Formula & Space group & Method & Remark & Result \\
\hline
(010) ScBa₃P₃ surface & #14 & ML-r2SCAN & - & VBM depth below vacuum 3.0 eV \\
Cr(110) on ZrSi(111) (FeB structure) & - & ML-r²SCAN+rVV10 & this method failed a lab check & interfacial work of separation 3.6 J/m2 \\
1L-MoSi₂N₄ contacted by Ti₃C₂Cl₂ & - & ML-r²SCAN+rVV10 with HSE06 band edges & this method failed a lab check & Schottky barrier to the conduction band 1.2 eV \\
NpIClF & P63cm & ML-r²SCAN+rVV10 & - & CBM effective mass 23 mₑ \\